Estimates for ideal, clean interfaces

At the ML-estimated r2SCAN+rVV10 level, Cr2O3(01-12) on a NiSi3P4(100) substrate shows a work of separation of 0.97 J/m². According to ML-estimated r2SCAN+rVV10, C2/m CuNbO3(110) on I41/amd ScVO4(101) has a work of separation of 0.95 J/m². At the ML-estimated r2SCAN+rVV10 level, HfO2(010) (Pbca) on a SrZn2As2(0001) substrate shows a work of separation of 0.91 J/m². At the ML-estimated r2SCAN+rVV10 level, P6/mmm LaGa2(0001) on Im-3m Li(111) shows a work of separation of 2.19 J/m². At the ML-estimated r2SCAN+rVV10 level, SrH2(001) on a hexagonal ZnS(0001)A substrate shows a work of separation of 0.83 J/m². At the ML-estimated r2SCAN+rVV10 level, Fd-3m ZrMo2(110) on P-3m1 TiSe2(0001) shows a work of separation of 2.43 J/m². At the ML-estimated r2SCAN+rVV10 level, Pm-3m YPd3(100) on Im-3m Cs(100) shows a work of separation of 1.4 J/m². At the ML-estimated r2SCAN+rVV10 level, ScPd3(110) on a CuScO2(11-22) substrate (remark: this method failed a lab check: work of separation) shows a work of separation of 2.44 J/m². At the ML-estimated r2SCAN+rVV10 level, a Re(0001)/Pd2Si(11−21) stack (remark: this method has passed no lab check, and failed one on pairs that react) shows a work of separation of 4.16 J/m². According to ML-estimated r2SCAN+rVV10, Ta2GaC(0001) on a ZnGa2O4(111) substrate (remark: this method failed a lab check: work of separation) has a work of separation of 3.69 J/m². According to ML-estimated r2SCAN+rVV10, MoB(001) on a Cu2CdSnS4(001) substrate (remark: this method failed a lab check: work of separation) has a work of separation of 1.02 J/m². At the ML-estimated r2SCAN+rVV10 level, TiN(100) on a Ru2Si(001) substrate shows a work of separation of 2.5 J/m². According to ML-estimated r2SCAN+rVV10, Pnma Sr3GeO(100) on Fddd Sc2S3(001) has a work of separation of 1.47 J/m². At the ML-estimated r2SCAN+rVV10 level, CaI2(0001) on a Cu2HgSiSe4(010) substrate shows a work of separation of 0.2 J/m². According to ML-estimated r2SCAN+rVV10, a Ti(0001)/NbC(110) stack (remark: this method has passed no lab check, and failed one on pairs that react) has a work of separation of 5.48 J/m². At the ML-estimated r2SCAN+rVV10 level, Ca(001) on CoSi(110) (FeSi structure) (remark: this method has passed no lab check, and failed one on pairs that react) shows a work of separation of 2.28 J/m². According to ML-estimated r2SCAN+rVV10, Fd-3m LaRu2(111) on Pm-3m ScRh3(110) has a work of separation of 3.43 J/m². At the ML-estimated r2SCAN+rVV10 level, Ni(111) on a CaCd2As2(0001) substrate (remark: this method failed a lab check: work of separation) shows a work of separation of 1.77 J/m². According to ML-estimated r2SCAN+rVV10, BaPd(010) on an InNbO4(010) substrate (remark: this method failed a lab check: work of separation) has a work of separation of 1.4 J/m². According to ML-estimated r2SCAN+rVV10, Pm-3n V3Sb(100) on P-3m1 Ta2C(10-10) has a work of separation of 5.49 J/m². According to ML-estimated r2SCAN+rVV10, HfC(100) on a V3B2(201) substrate has a work of separation of 3.58 J/m². At the ML-estimated r2SCAN+rVV10 level, MgTe2O5(001) on a cubic CdS(110) substrate shows a work of separation of 0.42 J/m². According to ML-estimated r2SCAN+rVV10, a CuZn(110)/Ta2C(01−12) stack (remark: this method has passed no lab check, and failed one on pairs that react) has a work of separation of 3.43 J/m². At the ML-estimated r2SCAN+rVV10 level, P63/mcm Hf5Si3(10-11) on Fm-3m Pt(110) shows a work of separation of 5.78 J/m².